Estimates for ideal, clean interfaces

When PtSi(101) on top of IrGe(011) is calculated with estimated r2SCAN+rVV10, the work of separation per unit area is 2.5 J/m².

When CuAu<sub>3</sub>(110) on top of ScS(100) is calculated with estimated r2SCAN+rVV10, the work of separation per unit area is 1.71 J/m².

We ran estimated r2SCAN+rVV10 on FeCo(110) on top of ScAlN<sub>2</sub>(110) [wurtzite (10-10)] (remark: this method failed a lab check: work of separation) and found that its work of separation per unit area is 2.24 J/m².

When SrSnO<sub>3</sub>(010) on top of BaWO<sub>4</sub>(001) is calculated with estimated r2SCAN+rVV10, the work of separation per unit area is 1.34 J/m².

We ran estimated r2SCAN+rVV10 on P-6m2 NbN(10-11) on Fd-3m LaMg2(111) and found that its work of separation per unit area is 2.54 J/m².

We ran estimated r2SCAN+rVV10 on CuRhO<sub>2</sub>(10-11) on top of SrN<sub>6</sub>(001) and found that its work of separation per unit area is 1.09 J/m².

We ran estimated r2SCAN+rVV10 on HfIr<sub>3</sub>(100) on top of TiC(100) and found that its work of separation per unit area is 3.98 J/m².

We ran estimated r2SCAN+rVV10 on Be(0001) on top of RbSmS<sub>2</sub>(10-14) (remark: this method failed a lab check: work of separation) and found that its work of separation per unit area is 0.9 J/m².

When TaO<sub>2</sub>(101) on top of Ti<sub>3</sub>Ge(101) is calculated with estimated r2SCAN+rVV10, the work of separation per unit area is 3.08 J/m².

We ran estimated r2SCAN+rVV10 on Fm-3m Au(100) on R-3m NaTlO2(10-14) (remark: this method failed a lab check: work of separation) and found that its work of separation per unit area is 0.95 J/m².

We ran estimated r2SCAN+rVV10 on I4/mmm SrGa4(101) on P-6m2 WC(10-11) and found that its work of separation per unit area is 2.87 J/m².

We ran estimated r2SCAN+rVV10 on Ta<sub>2</sub>Te<sub>3</sub>(20-1) on top of TaSe<sub>3</sub>(10-2) and found that its work of separation per unit area is 0.26 J/m².

We ran estimated r2SCAN+rVV10 on TiO(20-1) on top of cubic CdSe(110) (remark: this method failed a lab check: work of separation) and found that its work of separation per unit area is 1.16 J/m².

We ran estimated r2SCAN+rVV10 on CoGa(110) on top of LaBr<sub>3</sub>(11-20) (remark: this method failed a lab check: work of separation) and found that its work of separation per unit area is 0.32 J/m².

We ran estimated r2SCAN+rVV10 on HoTl(111) on top of BaSi<sub>2</sub>O<sub>5</sub>(100) (remark: this method failed a lab check: work of separation) and found that its work of separation per unit area is 1.1 J/m².

When ZrB<sub>2</sub>(10-11) on top of BaS(100) is calculated with estimated r2SCAN+rVV10 (remark: this method failed a lab check: work of separation), the work of separation per unit area is 1.42 J/m².

We ran estimated r2SCAN+rVV10 on Ba<sub>2</sub>PbO<sub>4</sub>(001) on top of YPO<sub>4</sub>(110) and found that its work of separation per unit area is 0.65 J/m².

We ran estimated r2SCAN+rVV10 on P-6m2 MoP(10-11) on Fm-3m PbSe(110) (remark: this method failed a lab check: work of separation) and found that its work of separation per unit area is 1.65 J/m².

We ran estimated r2SCAN+rVV10 on R-3c LaAlO3(11-20) on Pnma GeSe(001) and found that its work of separation per unit area is 0.65 J/m².

When Be(0001) on top of ScAlN<sub>2</sub>(010) [wurtzite (10-10)] is calculated with estimated r2SCAN+rVV10 (remark: this method failed a lab check: work of separation), the work of separation per unit area is 2.25 J/m².

When YSe(100) on top of Rb<sub>2</sub>O(111) is calculated with estimated r2SCAN+rVV10 (remark: this method failed a lab check: work of separation), the work of separation per unit area is 0.26 J/m².

We ran estimated r2SCAN+rVV10 on I4/mmm MoSi2(001) on C2/m In2Ge2O7(010) (remark: this method failed a lab check: work of separation) and found that its work of separation per unit area is 2.43 J/m².

We ran estimated r2SCAN+rVV10 on ScRh<sub>3</sub>(110) on top of LaTaO<sub>4</sub>(001) (remark: this method failed a lab check: work of separation) and found that its work of separation per unit area is 1.95 J/m².

When Immm Rb2PtS2(011) on R-3m Bi2Se3(0001) is calculated with estimated r2SCAN+rVV10, the work of separation per unit area is 0.35 J/m².

We ran estimated r2SCAN+rVV10 on NbIr(101) on top of AlF<sub>3</sub>(11-20) (remark: this method failed a lab check: work of separation) and found that its work of separation per unit area is 0.88 J/m².

We ran estimated r2SCAN+rVV10 on W<sub>2</sub>C(111) on top of Ti(0001) and found that its work of separation per unit area is 5.33 J/m².

We ran estimated r2SCAN+rVV10 on PtSi(011) on top of ThRh<sub>3</sub>(111) and found that its work of separation per unit area is 4 J/m².

When P21/m Pt6Si5(001) on Cmcm BaZnOS(110) is calculated with estimated r2SCAN+rVV10 (remark: this method failed a lab check: work of separation), the work of separation per unit area is 1.94 J/m².

We ran estimated r2SCAN+rVV10 on P63/mmc Cd(0001) on R-3c LaCuO3(10-14) and found that its work of separation per unit area is 1.44 J/m².

We ran estimated r2SCAN+rVV10 on Cu<sub>3</sub>Sn(100) on top of Cu(100) and found that its work of separation per unit area is 2.72 J/m².

When Ir<sub>3</sub>Ge<sub>7</sub>(100) on top of Al(100) is calculated with estimated r2SCAN+rVV10, the work of separation per unit area is 2.3 J/m².

We ran estimated r2SCAN+rVV10 on LuPd(110) on top of Ca<sub>4</sub>P<sub>2</sub>O(001) (remark: this method failed a lab check: work of separation) and found that its work of separation per unit area is 1.18 J/m².